Estimates, from a fitted model

For each compound: ML-estimated highest zone-center phonon frequency [cm⁻¹]; ML-estimated incompressibility [GPa]; ML-estimated formation energy [eV/atom]; ML-estimated Debye characteristic temperature [K]
H₆Ge₂O₇ = 2882, 33.0, -1.41, 400
Na₃RhW₆O₂₁ = 1020, 80, -2.11, 330
Ga4C3 = 746, 141, 0.16, 520
ClNF₄ = 1518, 7.4, -0.48, 180
InTiHO₄ (P4/nmm, tetragonal) = 1720, 138, -2.31, 490
Nd₃TlMoO₉ = 797, 123, -2.82, 350
Mn₀.₆Fe₀.₄CO₃ (R3̄c, rhombohedral) = 1442, 109, -1.70, 500
DyIn2Pd2 = 198, 99, -0.77, 200